Estimates for ideal, clean interfaces

We ran ML-estimated r2SCAN+rVV10 on a V3B2(110) [P4/mbm]/ScNi2(111) [Fd-3m] stack and found that its work of separation is 5.06 J/m².

When an Y5Ge3(10-10) [P63/mcm]/HoNiSb(110) [F-43m] stack is calculated with ML-estimated r2SCAN+rVV10 (remark: this method failed a lab check: work of separation), the work of separation is 2.26 J/m².

When a Ta6S(10-1) [C2/c]/Al4C3(0001) [R-3m] stack is calculated with ML-estimated r2SCAN+rVV10 (remark: this method failed a lab check: work of separation), the work of separation is 1.76 J/m².

We ran ML-estimated r2SCAN+rVV10 on a NdMg2(100) [Fd-3m]/AuZn(100) [Pm-3m] stack and found that its work of separation is 2.67 J/m².

When Pm-3n W(110) on P63mc CdS(11-20) is calculated with ML-estimated r2SCAN+rVV10 (remark: this method failed a lab check: work of separation), the work of separation is 2.33 J/m².

When I4/mmm Bi2O2Te(101) on Pnnm OsSb2(010) is calculated with ML-estimated r2SCAN+rVV10, the work of separation is 0.39 J/m².

When a HfSiS(001) [P4/nmm]/Pd3Te2(010) [Cmcm] stack is calculated with ML-estimated r2SCAN+rVV10, the work of separation is 0.85 J/m².

When a CdTe(100) [F-43m]/InGaO3(10-12) [P63/mmc] stack is calculated with ML-estimated r2SCAN+rVV10, the work of separation is 0.69 J/m².